These calculated values have been blurred a little, so none is exact

4H-SiC, titanium–nitrogen complex (Ti$_{\mathrm{Si}}$–N$_{\mathrm{i}}$) by approximate hybrid DFT (HSE06) (remark: Ti_Si–N_i can rearrange into a lower defect; N_i can rearrange into a lower defect) -> binding energy E$_b$ for neutral pair from neutral constituents (positive if bound) 1.27 eV
m-HfO$_2$, titanium–hydrogen complex (Ti$_{\mathrm{Hf}}$–H$_{\mathrm{i}}$) by approximate hybrid DFT (HSE06) -> trap level E$_t$ − E$_v$ (0/+) 3.83 eV
Al$_2$O$_3$ [R$\bar{3}$c], bromine hopping between interstitial positions, corundum, charge state +1 by approximate DFT (r2SCAN) -> E$_m$ (3D) 1.28 eV
w-AlN, zirconium–vacancy complex (Zr$_{\mathrm{Al}}$–V$_{\mathrm{Al}}$) by approximate hybrid DFT (HSE06) (remark: v_Al can rearrange into a lower defect) -> binding energy E$_b$ for E$_F$ at the VBM (positive if bound) -0.66 eV